# Values estimated by a neural network for possibly hypothetical materials

With ML-r2SCAN+rVV10 with HSE06 band edges, we obtain for Pm-3m Ca3PN (100) covered by Pm-3m MgAu (110) (remark: this method failed a lab check) an electron injection barrier of 1.23 eV.
With ML-r2SCAN+rVV10 with HSE06 band edges, we obtain for R-3m B (10-11) covered by Pm-3m FeCo (110) (remark: this method failed a lab check) an electron injection barrier of 1.53 eV.
With ML-r2SCAN+rVV10 with HSE06 band edges, we obtain for F-43m HfPdSn (110) covered by Aem2 Ta3S2 (010) (remark: this method failed a lab check) an electron injection barrier of 0.19 eV.
Calculations on Fm-3m HoTe(100) on Fm-3m AgCl(100) with ML-r2SCAN+rVV10 with HSE06 band edges (remark: this method failed a lab check; 4f levels left out) yield an electron injection barrier of 0.05 eV.
With ML-r2SCAN+rVV10 with HSE06 band edges, we obtain for P4/mmm Sr2Nb5O9(001) on Fm-3m Xe(100) (remark: this method failed a lab check) an electron injection barrier of 1.39 eV.
Calculations on P2_1/c Ag2SiS3 (001) covered by P6_3/mmc Ru (0001) with ML-r2SCAN+rVV10 with HSE06 band edges (remark: this method failed a lab check) yield an electron injection barrier of 0.92 eV.
With ML-r2SCAN+rVV10 with HSE06 band edges, we obtain for Pm-3m CuAu3(111) on R3m MoS2(0001) (remark: this method failed a lab check) an electron injection barrier of 0.50 eV.
With ML-r2SCAN+rVV10 with HSE06 band edges, we obtain for Ia-3 La2O3 (110) covered by Fm-3m NbN (100) (remark: this method failed a lab check) an electron injection barrier of 1.10 eV.